Estimates, from a fitted model

TaRuO4 (ML-estimated ion-clamped dielectric constant: 3.53)
The ML-estimated high-frequency dielectric constant associated with SnP2O6 is 3.20.